Surrogate-model predictions

At the estimated HSE06 level, a single Ag atom replacing Mo and Hf substituting for Mo side by side in molybdenite (MoS2) [P63/mmc] (remark: shallow levels aren't counted) shows a 0/-1 level relative to the VBM of 0.07 eV.
At the ML-predicted HSE06 level, the first-neighbour pair formed by Li at an interstitial site and a vacant C site in C [Fd-3m] shows a binding energy evaluated at the valence band's top of 2.31 eV.